Estimates for ideal, clean interfaces

estimated r2SCAN+rVV10 run on orthorhombic IrSi (011) on a trigonal Nd2O2Se (0001) substrate (remark: this method failed a lab check: work of separation) finished: ideal work of separation = 1.55 J/m^2
estimated r2SCAN+rVV10 run on orthorhombic ZrGe (110) on a cubic SrO (100) substrate (remark: this method failed a lab check: work of separation) finished: ideal work of separation = 0.99 J/m^2
estimated r2SCAN+rVV10 run on cubic GaSb (110) on an orthorhombic NaAlF4 (010) substrate finished: ideal work of separation = 0.2 J/m^2
estimated r2SCAN+rVV10 run on tetragonal Ta5Si3 (211) on a tetragonal LaOF (101) substrate (remark: this method failed a lab check: work of separation) finished: ideal work of separation = 1.5 J/m^2